Surrogate-model predictions

monoclinic TiO(001) on cubic ScPt(111) / ML-estimated r2SCAN+rVV10 / ideal work of separation (W$_{sep}$) 2.2 J m-2
Pm-3m YAg(100) on R-3m Bi4Se3(0001) / ML-estimated r2SCAN+rVV10 / ideal work of separation (W$_{sep}$) 3.3 J m-2
cubic LaPb$_3$(100) on C15 MgCu$_2$(100) / ML-estimated r2SCAN+rVV10 / ideal work of separation (W$_{sep}$) 2 J m-2
L12 NbRh$_3$(110) on tetragonal AgAuF$_4$(110) / ML-estimated r2SCAN+rVV10 (remark: this method failed a lab check: work of separation) / ideal work of separation (W$_{sep}$) 3.6 J m-2
hexagonal Sr(10$\bar{1}$1) on trigonal TiTe$_2$(0001) / ML-estimated r2SCAN+rVV10 / ideal work of separation (W$_{sep}$) 1.5 J m-2
cubic BaNbO$_3$(110) on hexagonal Mg(0001) / ML-estimated r2SCAN+rVV10 / ideal work of separation (W$_{sep}$) 0.9 J m-2
monoclinic MoO$_2$(010) on orthorhombic SrCaGe(001) / ML-estimated r2SCAN+rVV10 (remark: this method failed a lab check: work of separation) / ideal work of separation (W$_{sep}$) 1.5 J m-2
hexagonal Ni$_3$N(0001) on orthorhombic BaTiO$_3$(010) / ML-estimated r2SCAN+rVV10 (remark: this method failed a lab check: work of separation) / ideal work of separation (W$_{sep}$) 1.4 J m-2
tetragonal TiGa$_3$(112) on cubic CsBr(110) / ML-estimated r2SCAN+rVV10 (remark: this method failed a lab check: work of separation) / ideal work of separation (W$_{sep}$) 0.3 J m-2
bcc Nb(100) on cubic PbTe(110) / ML-estimated r2SCAN+rVV10 (remark: this method failed a lab check: work of separation) / ideal work of separation (W$_{sep}$) 2.1 J m-2
orthorhombic CaAg(010) on tetragonal AgAlSe$_2$(101) / ML-estimated r2SCAN+rVV10 (remark: this method failed a lab check: work of separation) / ideal work of separation (W$_{sep}$) 1.3 J m-2
Cmcm Fe3Al2Si4(010) on Fm-3m Na2Te(110) / ML-estimated r2SCAN+rVV10 (remark: this method failed a lab check: work of separation) / ideal work of separation (W$_{sep}$) 1 J m-2
C2/m HgCdO2(010) on I4/mmm OsAl2(001) / ML-estimated r2SCAN+rVV10 / ideal work of separation (W$_{sep}$) 2.6 J m-2
Fm-3m TaN(100) on Pmn21 Cu2ZnSiS4(110) / ML-estimated r2SCAN+rVV10 (remark: this method failed a lab check: work of separation) / ideal work of separation (W$_{sep}$) 1 J m-2
cubic PtAl(100) on bcc V(100) / ML-estimated r2SCAN+rVV10 / ideal work of separation (W$_{sep}$) 3.8 J m-2
Cu$_3$Au(111) coating on ZrN(110) / ML-estimated r2SCAN+rVV10 (remark: this method has passed no lab check, and failed one on pairs that react) / separation work 2.8 J m-2
hexagonal MgB$_2$(0001) on L12 NbIr$_3$(111) / ML-estimated r2SCAN+rVV10 / ideal work of separation (W$_{sep}$) 5.7 J m-2
α-Ti$_3$SiC$_2$(10$\bar{1}$2) on cubic PbSe(100) / ML-estimated r2SCAN+rVV10 (remark: this method failed a lab check: work of separation) / ideal work of separation (W$_{sep}$) 1.2 J m-2
cubic TiC(100) on rhombohedral Ni$_3$S$_2$(21$\bar{3}$1) / ML-estimated r2SCAN+rVV10 / ideal work of separation (W$_{sep}$) 1.2 J m-2
monoclinic Bi$_2$O$_3$(010) on tetragonal FeF$_2$(101) / ML-estimated r2SCAN+rVV10 / ideal work of separation (W$_{sep}$) 0.7 J m-2
tetragonal V$_8$N(110) on cubic AlAs(110) / ML-estimated r2SCAN+rVV10 (remark: this method failed a lab check: work of separation) / ideal work of separation (W$_{sep}$) 2.6 J m-2
Im-3m Nb(110) on P-3m1 Rb2PtC2(10-10) / ML-estimated r2SCAN+rVV10 (remark: this method failed a lab check: work of separation) / ideal work of separation (W$_{sep}$) 0.4 J m-2
C2/m NbTe2(20-1) on P6/mmm LaCu2(0001) / ML-estimated r2SCAN+rVV10 / ideal work of separation (W$_{sep}$) 1.7 J m-2
antiperovskite Ti$_3$InN(110) on cubic LaTe(100) / ML-estimated r2SCAN+rVV10 / ideal work of separation (W$_{sep}$) 1.7 J m-2